None of the values below was calculated or measured; each is a machine-learned estimate of what the named method would yield. Some random noise has been added.

In estimated r2SCAN+rVV10, the relaxed separation work (lower of the values for leaving the impurity on the film or on the substrate) associated with Mo(110) on rock salt-type NbC(001) with 8.0 atoms/nm² of N where the two meet (remark: this method has passed no lab check, and failed one on pairs that react) is 1.8 J/m2.
For the Pt(111)/Ta3N5(110) (pseudobrookite structure) stack with O at a coverage of 0.81 ML between the layers (remark: this method failed its lab check), estimated r2SCAN+rVV10 gives the work of adhesion (energy per area to part the interface into relaxed surfaces, leaving the impurity where the energy is lower) as 1.2 J/m2.
The predicted work of separation after relaxation for an overlayer of Al3Sc(111) on anti-CdI2-type Ta2C(01-11) with F at 6.3 atoms per nm² at the buried interface (remark: this method has passed no lab check, and failed one on pairs that react), using estimated r2SCAN+rVV10, is 1.2 J/m2.
With estimated r2SCAN+rVV10, the separation energy per unit area (after relaxation, impurity kept on the side that minimizes the energy) for the W(110)/B-ended aluminium diboride-type HfB2(0001) stack with S at 5.9 atoms per nm² between the layers (remark: this method has passed no lab check, and failed one on pairs that react) is 0.38 J/m².
Here the film-substrate work of separation (including relaxation, with the impurity remaining on the surface where it is more stable) for Pt3Sn(111) on V-ended VB2(0001) (aluminium diboride structure) with C at a dose of 5.0e14 cm^-2 where the two meet (remark: not checked against measurements) is given by estimated r2SCAN as about 3.1 J/m2.
The estimated r2SCAN+rVV10 data give the separation energy per unit area (after relaxation, impurity kept on the side that minimizes the energy) for the Sb(0001)-on-CuAl2-type W2B(101) interface carrying F at an areal density of 7.9 nm^-2 (remark: this method has passed no lab check, and failed one on pairs that react) as 0.35 J/m2.
Estimated r2SCAN+rVV10 film-substrate work of separation (including relaxation, with the impurity remaining on the surface where it is more stable) for Sn(100) deposited over Cr at an areal density of 9.0 nm^-2 on ε-TaN-type TaN(10-11) (remark: this method has passed no lab check, and failed one on pairs that react): 3.0 J/m2.
The estimated r2SCAN+rVV10 functional places the work of separation for Ti(0001)/Sr-ended orthorhombic perovskite-type SrHfO3(010) with F at 6.5 atoms per nm² between film and substrate (remark: this method failed a lab check: a work of adhesion's change between two substrates) at about 1.2 J/m².
For the relaxed work of separation of the Cu(001)/W5Si3-type W5Si3(101) junction incorporating Zr impurities at 9.7e14 cm⁻² (remark: not checked against measurements), estimated r2SCAN yields 3.2 J/m².
With exchange and correlation described by estimated r2SCAN+rVV10, the work of separation (relaxed, with the impurity staying on whichever surface gives the lower energy) for Al(001) in contact with C49-type HfSi2(111) across an interface containing 5.3e14 H atoms per square centimetre (remark: this method has passed no lab check, and failed one on pairs that react) is 1.3 J/m2.
In the case of TiAl(101) on CaZrO3(001) (orthorhombic perovskite structure) with C at an areal density of 9.8 nm^-2 trapped beneath the film (remark: not checked against measurements), the film-substrate work of separation (including relaxation, with the impurity remaining on the surface where it is more stable) from estimated r2SCAN is 0.95 J/m².
Using estimated r2SCAN+rVV10, we find that the work of separation (relaxed separated slabs minus the joined interface, per unit area, with the impurity on its preferred side) for the V(110)/bixbyite-type Y2O3(110) interface after the addition of 6.3 atoms/nm² of N (remark: this method failed a lab check: a work of adhesion's change between two substrates) is about 1.5 J/m2.
The estimated r2SCAN prediction for the relaxed adhesion energy (work per area to split the interface, minimized over which surface keeps the impurity) of Ta(110) on molybdenum disilicide-type WSi2(101) with 3/4 ML of B between them (remark: not checked against measurements) is 4.26 J/m2.
Within the estimated r2SCAN approximation, the relaxed film-substrate work of separation for the Li(110)-on-Mo2C(111) (ζ-Fe2N structure) interface carrying 6.1e14 H atoms per square centimetre (remark: not checked against measurements) takes the value about 2.5 J/m2.
Note on molybdenum disilicide-type MoSi2(001) covered first with C at a coverage of 0.40 ML and then with NiAl(110) (remark: this method has passed no lab check, and failed one on pairs that react): relaxed work of separation (cost per unit area of detaching the film, with the impurity on the more favourable face) with estimated r2SCAN+rVV10 is about 2.8 J/m².
The estimated r2SCAN result for the work of separation after relaxation of the Ce(111)-on-delafossite-type PtCoO2(11-20) interface carrying 0.44 ML of H (remark: not checked against measurements) is 4.7 J/m².
